- RuHfSi (space group P6̄2m, no. 189): ML-r²SCAN plasma frequency 3.98 eV
- Hf3Ru4Bi (space group R3): ML-r²SCAN plasma frequency 2.13 eV
- ordered Zr₀.₅Ti₀.₅Ni₃ (space group P6₃/mmc, no. 194): ML-r²SCAN plasma frequency 2.27 eV
- InSnNi₂ (space group Fm3̄m, no. 225): ML-r²SCAN plasma frequency 6.73 eV
- AuRhTa₂N (space group P4/mmm, no. 123): ML-r²SCAN plasma frequency 4.86 eV
- Bi₂MgB₂ (space group I4/mmm, no. 139): ML-r²SCAN plasma frequency 5.75 eV
- CuBaTe₂F (space group P4/nmm, no. 129): ML-r²SCAN+rVV10 plasma frequency 3.99 eV
- Zr₈BiTe₁₅ (space group Pm, no. 6): ML-r²SCAN plasma frequency 1.64 eV
- InSiAs₃ (space group Pbca, no. 61): ML-r²SCAN plasma frequency 0.86 eV
- Ni₂Zn₂Sc₂CaBa (space group P2₁/m, no. 11): ML-r²SCAN plasma frequency 2.63 eV
- Y₃Ge₂ (space group Cmmm, no. 65): ML-r²SCAN plasma frequency 2.19 eV
- RhAgFe₂Zn₂Sr₆ (space group P3̄1c, no. 163): ML-r²SCAN plasma frequency 1.84 eV
- SnIrSc (space group P6̄2m, no. 189): ML-r²SCAN plasma frequency 3.30 eV
- TiTa2Al3 (space group Cmmm): ML-r²SCAN plasma frequency 5.07 eV
- Ag₁₄MnAl (space group P4/mmm, no. 123): ML-r²SCAN plasma frequency 6.51 eV
- Zn₂Pd₃Sc₂ (space group C2/m, no. 12): ML-r²SCAN plasma frequency 4.21 eV
- Pt₃₆Tm₇Ca₄ (space group I4mm, no. 107): ML-r²SCAN plasma frequency 3.31 eV
- Pt₂₅Pd₂IrMn₇ (space group P4mm, no. 99): ML-r²SCAN plasma frequency 4.02 eV
- SnInRhRu (space group Pmmm, no. 47): ML-r²SCAN plasma frequency 4.42 eV
- W2RhGa (space group P4/mmm): ML-r²SCAN plasma frequency 5.54 eV
- Cd₂PdDy (space group Cmcm, no. 63): ML-r²SCAN plasma frequency 4.20 eV
- Al₉Pt₃Mg₂ (space group P6̄m2, no. 187): ML-r²SCAN plasma frequency 4.02 eV
- Fe2RhP (space group F-43m): ML-r²SCAN plasma frequency 4.09 eV
- SnAg₄Mn₈Zr₂ (space group F4̄3m, no. 216): ML-r²SCAN plasma frequency 1.79 eV
- Ti3Hg4C2 (space group P-3m1): ML-r²SCAN plasma frequency 4.35 eV
- Sc6RuRh5 (space group Cmmm): ML-r²SCAN plasma frequency 4.32 eV
- ScNbFeAl3 (space group R3m): ML-r²SCAN plasma frequency 2.46 eV
- Th2InN2 (space group I4/mmm): ML-r²SCAN+rVV10, from the Fermi surface mean plasma frequency 3.85 eV
- CrCu₆Ca₂P (space group C2/m, no. 12): ML-r²SCAN plasma frequency 2.38 eV
- Au₈Ag₃Ni₄N₂₁ (space group R3m, no. 160): ML-r²SCAN plasma frequency 2.00 eV
- GaIn₂SnBa (space group R3m, no. 160): ML-r²SCAN plasma frequency 4.30 eV
- Al₄Zn₃NbY₂ (space group P4̄m2, no. 115): ML-r²SCAN plasma frequency 3.11 eV